Estimated by a model fitted to DFT

formula  space group  case  functional  remark  result
monoclinic hafnium dioxide  -  nearest-neighbor Li_Hf–B_Hf pair  ML-HSE06 hybrid DFT  shallow levels aren't counted  (0/1−) acceptor level above the valence band 1.16 eV
hexagonal gallium(III) nitride  -  nearest-neighbor Hf_Ga–C_Ga pair  surrogate HSE06 hybrid DFT  -  pairing energy (positive if bound) for C_Ga[1+] + Hf_Ga[1+] -> (C_Ga-Hf_Ga)[2+] 0.04 eV
4H-SiC  P63mc  Sb on C's site next to Sc on Si's site  estimated HSE06 hybrid DFT  -  pairing energy (positive if bound) for Sb_C[1+] + Sc_Si[1−] -> (Sb_C-Sc_Si)[0] 0.64 eV
zinc-blende gallium(III) phosphide  F4̄3m, #216  nearest-neighbor Te_P–Be_Ga pair  ML-HSE06 hybrid DFT  -  pairing energy (positive if bound) for Be_Ga[1−] + Te_P[1+] -> (Be_Ga-Te_P)[0] 0.7 eV
alpha-quartz SiO2  P3221  P on O's site next to S on O's site  surrogate HSE06 hybrid DFT  -  pairing energy (positive if bound) for neutral defects 0.56 eV